Estimates, from a fitted model

At room temperature, the Zr-V-W compound Zr<sub>0.8</sub>V<sub>0.2</sub>W has an ML-estimated hardness H of 7.3 gigapascals.